The (100) surface of rubidium copper phosphide (Rb2CuP) (Pmn21, #31) was studied in ML-r2SCAN+rVV10, where its surface energy equals 0.33 J/m2. V and Sb on each other's sites in SbVO4 (P21/m) (charge: 0) was studied in ML-r2SCAN+rVV10, where its energy to exchange two nearby atoms equals 2.51 eV.